Output of a DFT surrogate for materials that may not exist.

Formula  Space group  System  Method  Valence band maximum below the vacuum level [eV]
Bi6TcO12  R-3  (01-18) surface  ML-r2SCAN  4.42